According to ML-r2SCAN, ruthenium containing dissolved scandium at 450 kelvin has a free energy of segregation to grain boundaries of -0.6 eV.
According to ML-HSE06+D3, (CH3NH3)2PdBr4 (Cmce) has an estimated band gap of 1.8 eV.